Estimates for ideal, clean interfaces

Crystal & Theory & Remark & Work of separation (WoS) [J/m²] \\
\hline
monoclinic MoO$_{2}$(10$\bar{1}$)/YMg(111) interface & ML-r2SCAN+rVV10 & - & 3.67 \\
Fe$_{3}$Al$_{2}$Si$_{4}$(001)/Ti$_{2}$N(110) interface & ML-r2SCAN+rVV10 & - & 4.69 \\
Os(10$\bar{1}$1)/TiNb$_{3}$O$_{6}$(10$\bar{1}$1) interface & ML-r2SCAN+rVV10 & this method failed a lab check: work of separation & 2.14 \\
KCl(100)/YCuS$_{2}$(100) interface & ML-r2SCAN+rVV10 & - & 0.3 \\